Estimated by a model fitted to DFT

cubic PdCu3(100)/CaF2-type NiSi2(110) interface by ML-predicted r2SCAN+rVV10 => work of separation W_sep 3.19 J m-2
Sc(0001) on TaN(001) (rock salt structure) by ML-predicted r2SCAN+rVV10 (remark: this method has passed no lab check, and failed one on pairs that react) => work of separation W_sep 3.17 J m-2